Learned estimates of DFT results for possibly hypothetical materials (not calculations):

Ca$_{2}$MgWN$_{4}$ (Pmn2$_{1}$, No. 31); ML-r2SCAN meta-GGA; estimated minimum direct band gap 3.20 eV
AlBr$_{2}$ (P$\bar{3}$m1, No. 164); ML-r²SCAN+rVV10; estimated minimum direct band gap 2.97 eV
ordered Mg$_{0.2}$Zn$_{0.8}$Se (I$\bar{4}$m2, No. 119); ML-HSE06 hybrid DFT; estimated minimum direct band gap 2.57 eV
K2TiBr6 (I4/mmm); ML-r²SCAN+U+rVV10; estimated minimum direct band gap 1.74 eV
SrNi2(AsO4)2 (P-1); ML-HSE06 hybrid DFT; estimated minimum direct band gap 4.67 eV
InAg$_{2}$CrF$_{8}$ (P$\bar{1}$, No. 2); ML-HSE06 hybrid DFT; estimated minimum direct band gap 3.59 eV
S$_{3}$O$_{3}$ (Cm, No. 8); ML-HSE06 hybrid DFT; estimated minimum direct band gap 3.51 eV
Cs2NaNbSe4 (Fddd); ML-HSE06 hybrid DFT; estimated minimum direct band gap 2.78 eV
ordered SnTe$_{0.5}$S$_{0.5}$ (Pmn2$_{1}$, No. 31); ML-HSE06 hybrid DFT; estimated minimum direct band gap 1.05 eV
Rb$_{6}$BaCd$_{2}$Br$_{8}$Cl$_{4}$ (Imm2, No. 44); ML-HSE06 hybrid DFT; estimated minimum direct band gap 4.46 eV
La$_{2}$ONBr (I$\bar{4}$m2, No. 119); ML-HSE06 hybrid DFT; estimated minimum direct band gap 2.94 eV
Ra$_{2}$CuScO$_{4}$ (P4/mmm, No. 123); ML-r2SCAN meta-GGA; estimated minimum direct band gap 2.59 eV
Ca$_{4}$ZnS$_{5}$ (I4/mmm, No. 139); ML-r²SCANh; estimated minimum direct band gap 3.14 eV
CuAsSe$_{2}$ (Pna2$_{1}$, No. 33); ML-r2SCAN meta-GGA; estimated minimum direct band gap 0.37 eV
monoclinic potassium hexachlororuthenate(IV) (K₂RuCl₆) (#12); ML-r²SCAN+rVV10; estimated minimum direct band gap 0.50 eV
BaHf(AsO4)2 (I-4m2); ML-HSE06 hybrid DFT; estimated minimum direct band gap 5.69 eV
Ag3VSe4 (C2/c); ML-HSEsol; estimated minimum direct band gap 1.52 eV
CsIn$_{2}$PuI$_{6}$ (P2$_{1}$/c, No. 14); ML-r²SCAN+U; estimated minimum direct band gap 1.46 eV
SbH13C2N13O10 (P21/c); ML-HSE06 hybrid DFT; estimated minimum direct band gap 3.71 eV
K$_{2}$Zn$_{3}$GeP$_{4}$ (C222, No. 21); ML-HSE06 hybrid DFT; estimated minimum direct band gap 0.80 eV
CrPaBr$_{6}$ (C2/c, No. 15); ML-HSE06 hybrid DFT; estimated minimum direct band gap 2.49 eV
Li$_{2}$MoF$_{6}$ (Pc, No. 7); ML-HSE06 hybrid DFT; estimated minimum direct band gap 2.54 eV
Si$_{8}$PH$_{13}$C$_{8}$O$_{5}$ (P$\bar{1}$, No. 2); ML-HSE06 hybrid DFT; estimated minimum direct band gap 5.40 eV
CuMg(SO$_{4}$)$_{2}$ (P2$_{1}$/c, No. 14); ML-r2SCAN meta-GGA; estimated minimum direct band gap 1.52 eV